formula & functional & free energy of segregation to grain boundaries [eV] \\
\hline
Ta-doped Pd at 550 K & ML-r2SCAN & -0.1 \\